Task: estimate the ML-r²SCAN result for Ca2PbO4 (space group I4/mmm).
Answer: electron band mass 0.41 mₑ